{"formula": "monoclinic Pd2FeTe4", "sg": "C2/m, no. 12", "xc": "ML-r²SCAN", "minimum unscreened plasma energy over polarizations [eV]": 3.0}
{"formula": "tetragonal TiSc5Ga", "sg": "P4/mmm, no. 123", "xc": "ML-r²SCAN", "minimum unscreened plasma energy over polarizations [eV]": 1.6}
{"formula": "rhombohedral Pt3Te8", "sg": "R-3, no. 148", "xc": "ML-r2SCAN+rVV10", "minimum unscreened plasma energy over polarizations [eV]": 3.7}
{"formula": "tetragonal ZnFe2AgSnRu3", "sg": "P4/mmm, no. 123", "xc": "ML-r²SCAN", "minimum unscreened plasma energy over polarizations [eV]": 2.5}
{"formula": "tetragonal BaPd2AgGe", "sg": "I4mm, no. 107", "xc": "ML-r²SCAN", "minimum unscreened plasma energy over polarizations [eV]": 3.5}
{"formula": "monoclinic DyNiPtO4", "sg": "P2_1/c, no. 14", "xc": "ML-r2SCAN+U", "minimum unscreened plasma energy over polarizations [eV]": 0.6}
{"formula": "trigonal LiZr3Te6", "sg": "P-31m, no. 162", "xc": "ML-r2SCAN+rVV10", "minimum unscreened plasma energy over polarizations [eV]": 0.9}
{"formula": "trigonal Zr2W4Al3", "sg": "P-3m1, no. 164", "xc": "ML-r²SCAN", "minimum unscreened plasma energy over polarizations [eV]": 2.4}
{"formula": "trigonal Mg2Zn3Cr2GePt10", "sg": "P-3m1, no. 164", "xc": "ML-r²SCAN", "minimum unscreened plasma energy over polarizations [eV]": 2.3}
{"formula": "orthorhombic Rh2Ni3Pt", "sg": "Pbam, no. 55", "xc": "ML-r²SCAN", "minimum unscreened plasma energy over polarizations [eV]": 5.2}
{"formula": "hexagonal NbRhCd", "sg": "P-6m2, no. 187", "xc": "ML-r²SCAN", "minimum unscreened plasma energy over polarizations [eV]": 4.8}
{"formula": "tetragonal HfRhSi", "sg": "P-4m2, no. 115", "xc": "ML-r²SCAN", "minimum unscreened plasma energy over polarizations [eV]": 2.6}